Estimates for ideal, clean interfaces

P6_3/mmc titanium(0001)/P-31m cadmium metaarsenate (10-10) interface by ML-predicted r2SCAN+rVV10 (remark: this method failed a lab check: work of separation) => ideal work of separation (W_sep) 5.89 J/m²
C2/m Pt3Si(10-1)/Pbam Bi2Al4O9(100) interface by ML-predicted r2SCAN+rVV10 (remark: this method failed a lab check: work of separation) => ideal work of separation (W_sep) 1.44 J/m²
R-3m Ca2PI(10-14) on Pnma BaCeO3(001) by ML-predicted r2SCAN+rVV10 => ideal work of separation (W_sep) 0.89 J/m²
Pm-3m Sc3InN(100)/I4_1md niobium phosphide (001) interface by ML-predicted r2SCAN+rVV10 => ideal work of separation (W_sep) 3.14 J/m²